cubic La5 Li1 S8 [F-43m, #216], at 300 K / ML-r2SCAN / frequency below which heat is carried (50%) 32.1 cm-1